# Approximate values from a learned model (not simulated directly)

[ML-r2SCAN] NiBaSi₂ [No. 166]: plasma frequency = 4.13 eV
[ML-PBEsol] CoZnGe [No. 129]: shear modulus = 52 GPa
[ML-r2SCAN with HSE06 band edges] Ti₄ZrPb₅O₁₅ [No. 35], scandium on the zirconium site (Sc_Zr) (remark: further charges may be stable): transition level above valence band (0/-1) = 0.13 eV
[ML-r2SCAN with HSE06 band edges] Ni₃Si on ZnSe (001) (remark: this method failed a lab check): electron barrier = 1.20 eV
[ML-r2SCAN] Nb3Mn on amorphous ZrO2 (remark: a learned potential made the glass): unrelaxed work of separation = 3.29 J/m²
[ML-r2SCAN+rVV10] Sn₄Cd₆Tb₃ [No. 216]: shear modulus = 29.0 GPa
[ML-r2SCAN] V₃B₂ on 6H-SiC (0001): interface energy = 2.70 J/m²
[ML-r2SCAN] Th₈Zr₅Si₈ [No. 12]: predicted band gap = 0.00 eV